| compound | symmetry | system | method | remark | result |
|---|---|---|---|---|---|
| Ba3Mg3P2O11 | P-1 | - | ML-r2SCAN meta-GGA | - | shear modulus 35.4 GPa |
| PtNi2Rb2S4 | Fmmm, orthorhombic | platinum antisite on the rubidium site (Pt(Rb)) | ML-r2SCAN with HSE06 band edges | further charges may be stable | transition level above valence band (0/-1) 1.16 eV |
| Na2Te4WO14 | P3m1 | - | ML-r2SCAN meta-GGA | - | electronic permittivity 4.28 |
| NbSr2TlS6(10-14) surface | R-3, rhombohedral | - | ML-r2SCAN meta-GGA | - | ionization potential 5.86 eV |
| NiFe2Ti11Li2Sb4O38 | P1, triclinic | - | ML-r2SCAN meta-GGA | - | formation energy -2.56 eV per atom |
| Hf | Im-3m, cubic | dilute Sn dopant | ML-r2SCAN meta-GGA | - | heat of solution from its element -0.94 eV |
| GeBe4Te5 | Immm | temperature: 300 | ML-r2SCAN+rVV10 | - | mean lattice thermal conductivity with one isotope of each element at 300 K by the Boltzmann equation in r2SCAN 7.1 W/(m K) |
| single-layer MoSSe (S side down)/Sn(100) | - | - | ML-r2SCAN+rVV10 with HSE06 band edges | this method failed a lab check | electron barrier 0.35 eV |
| amorphous Si31.2La5.1O51N12.7 | - | - | ML-r2SCAN meta-GGA | a learned potential made the glass | formation energy -2.59 eV/atom |
| MnSr4N4 | P-1, triclinic | missing nitrogen atom (v(N)) | ML-DD-RSH-CAM | further charges may be stable | transition level above valence band (+1/0) 0.98 eV |
| TaTm3 | Pnma, orthorhombic | - | ML-r2SCAN meta-GGA | - | resistivity at 300 K 148 μΩ cm |
| Pd3Ga | Pm-3m, cubic | - | ML-r2SCAN meta-GGA | - | bulk modulus 173 GPa |
| RhIr2Mn14Zr10La | C2, monoclinic | - | ML-r2SCAN meta-GGA | - | bulk modulus 96 GPa |
| junction between In0.0625Ga0.9375As0.4375P0.5625 and AlSb grown on GaAs(001) | - | - | ML-HSE06 with spin–orbit coupling | this method failed a lab check | hole barrier from the first layer into the second -0.86 eV |
| Hf31MgO16N16(201) surface | Cm, monoclinic | - | ML-r2SCAN meta-GGA | - | surface energy 1.77 J/m² |
| AcOBr(001)/CaGeN2(001) | - | - | ML-r2SCAN+rVV10 | this method failed a lab check | work of separation 0.52 J/m² |